Machine-learning estimates, not calculations

Q: What does estimated r2SCAN+rVV10 give for P6/mmm YSi₂ (11-20) on top of Pnma Ir₂Si (001)?
A: The work of separation is 3.36 J/m².

Task: estimate the estimated r2SCAN+rVV10 result for Cmcm ScGe2(010) on Fm-3m Pb(110).
Answer: work of separation 1.26 J/m²

Q: What does estimated r2SCAN+rVV10 give for P6₃/mmc Ti₂GaN (0001) on top of C2/m As₂Te₃ (201) (remark: this method failed a lab check: work of separation)?
A: The work of separation is 3.35 J/m².

Task: estimate the estimated r2SCAN+rVV10 result for Mo(110) on Al-ended Nb2AlC(0001) (211 MAX structure) (remark: this method has passed no lab check, and failed one on pairs that react).
Answer: work of separation 4.36 J/m²

Q: What does estimated r2SCAN+rVV10 give for P4/mbm Nb3Si2(100) on Cmc21 Ge2ON2(110) (remark: this method failed a lab check: work of separation)?
A: The work of separation is 2.67 J/m².

Task: estimate the estimated r2SCAN+rVV10 result for P4/nmm ZrSiSe (001) on top of Fm-3m ZrB₁₂ (110).
Answer: work of separation 1.09 J/m²

Q: What does estimated r2SCAN+rVV10 give for Fm-3m ThSe (100) on top of Pm-3m LaB₆ (111)?
A: The work of separation is 1.52 J/m².

Task: estimate the estimated r2SCAN+rVV10 result for P-3m1 TiSe2(0001) on P-31m Ta2N(0001).
Answer: work of separation 2.43 J/m²

Task: estimate the estimated r2SCAN+rVV10 result for Fm-3m Ir (100) on top of R-3m CdCN₂ (11-20) (remark: this method failed a lab check: work of separation).
Answer: work of separation 1.72 J/m²

Q: What does estimated r2SCAN+rVV10 give for R-3c Ti₂O₃ (01-12) on top of P4/nmm WO₃ (001) (remark: this method failed a lab check: work of separation)?
A: The work of separation is 1.66 J/m².

Task: estimate the estimated r2SCAN+rVV10 result for Pm-3n W (110) on top of Pm-3m LaPb₃ (110).
Answer: work of separation 2.7 J/m²

Q: What does estimated r2SCAN+rVV10 give for P6₃/mmc AuSn (0001) on top of Fm-3m HfB₁₂ (100)?
A: The work of separation is 2.46 J/m².

Task: estimate the estimated r2SCAN+rVV10 result for CuZn(110) on In2O3(11−20) (corundum structure) (remark: this method failed a lab check: a work of adhesion's change between two substrates).
Answer: work of separation 1.3 J/m²

Q: What does estimated r2SCAN+rVV10 give for Pm-3m FeRh (100) on top of Fm-3m Li₂Te (110) (remark: this method failed a lab check: work of separation)?
A: The work of separation is 1.34 J/m².

Q: What does estimated r2SCAN+rVV10 give for Fm-3m Ac (100) on top of Pnma Ir₂Si (100)?
A: The work of separation is 4.36 J/m².

Task: estimate the estimated r2SCAN+rVV10 result for P6₄22 TaSi₂ (0001) on top of Pm-3m ZrRu (111).
Answer: work of separation 4.85 J/m²